Machine-learning estimates, not calculations

{"formula": "monoclinic HfO2", "sg": "P21/c", "case": "Y_Hf substitutional defect and interstitial N on neighbouring sites", "xc": "ML-predicted HSE06", "binding energy associated with Y_Hf(-1) + N_i(-1) → Y_Hf–N_i(-2) [eV]": -0.04}